A fitted model's guesses

ML-r2SCAN+U and HSE06 gives VO(TiO3) (space group No. 14) a reflectance in the transparent region below the gap of 0.19.
ML-r2SCAN+U and HSE06 gives ordered Sr0.5Ca1.5GeO4 (space group No. 99) a reflectance in the transparent region below the gap of 0.09.